Estimates for ideal, clean interfaces

Formula	Functional	Remark	Interfacial work of separation [J/m2]
Pm-3m ScPt(110)/Fmmm Rb2P3(001)	surrogate r²SCAN+rVV10	this method failed a lab check: work of separation	0.41
Pm-3m ScRh3(100)/Pm-3m Cu3Au(111)	surrogate r²SCAN+rVV10	-	3.54
Cmcm CaTi2O4(021)/Pmc2_1 InGaN2(100) [wurtzite (11-20)]	surrogate r²SCAN+rVV10	this method failed a lab check: work of separation	2.86
I41/amd Sn(101) on Fm-3m ZrN(100)	surrogate r²SCAN+rVV10	-	1.39
P6_3/mmc NiSb(10-11)/P-3m1 PtSe2(0001)	surrogate r²SCAN+rVV10	-	1.08
Fm-3m KF(100)/Ibam SiSe2(010)	surrogate r²SCAN+rVV10	-	0.15
Im-3m Cs(110)/I4_1/amd Mo2N(001)	surrogate r²SCAN+rVV10	-	0.77
R-3m CsICl2(12-32)/R-3m SmSI(0001)	surrogate r²SCAN+rVV10	-	0.14
Im-3m Cr(110) on Fd-3m C(111)	surrogate r²SCAN+rVV10	this method failed a lab check: work of separation	5.26
I4/mmm In(101)/P-3m1 HfSe2(0001)	surrogate r²SCAN+rVV10	this method failed a lab check: work of separation	0.44
P4/mmm CoPt(100)/Pmc2_1 AlGaN2(010) [wurtzite (10-10)]	surrogate r²SCAN+rVV10	this method failed a lab check: work of separation	2.2
Fm-3m Ni(111)/Ibam Ba2ZnBi2(011)	surrogate r²SCAN+rVV10	this method failed a lab check: work of separation	1.76
P6_3/mmc Os(10-11)/I4/mcm Ni2B(110)	surrogate r²SCAN+rVV10	-	5.06
I-42d SiO2(100)/Fm-3m LiCl(100)	surrogate r²SCAN+rVV10	-	0.93
Mg(0001)/Ta2B(101) interface	surrogate r²SCAN+rVV10	this method has passed no lab check, and failed one on pairs that react	2.56
P4/mmm FePd(001)/P6_3/mmc Er(10-10)	surrogate r²SCAN+rVV10	-	3.73